Values estimated by a neural network for real and hypothetical materials (not first-principles results):

InPd₃ in I4/mmm, #139, (116) face | ML-DFT-r2SCAN | vacuum work function 4.7 eV
amorphous 33.1La2O3-39.1ZnO-17.3Al2O3-10.5MgO (mol%) | ML-r2SCAN with HSE06's shift (remark: a learned potential made the glass; this method failed a lab check) | predicted optical band gap (Tauc) 4.6 eV
interface between a-Ge₀.₉Mg₀.₁O₁.₉ and 1L MoTe₂ | ML-r2SCAN with hybrid band edges (remark: a learned potential made the glass; this method failed a lab check) | conduction band discontinuity (barrier for electrons) 0.1 eV
Zr₅₃Al₃₁Zn₇Se₉ glass | ML-r2SCAN+rVV10 (remark: a learned potential made the glass) | mass density (ρ) 5.5 g/cc
Sc5ZrZn4 in P4/mmm, (001) surface | ML-RPBE | S adsorption energy (RPBE) -3.6 eV
AgGa₅S₄Se₄ in P4̄2m, #111 | ML-r2SCAN+rVV10 (remark: without LO-TO splitting) | ω_max(Γ) 372 1/cm
ErMg₃Ru₂Zn₆ in C2/m, #12 | ML-DFT-r2SCAN | shear modulus G 44 GPa
crystalline W3AlN4 on amorphous HfO2 | ML-DFT-r2SCAN (remark: a learned potential made the glass) | unrelaxed W_sep 2.1 J/m2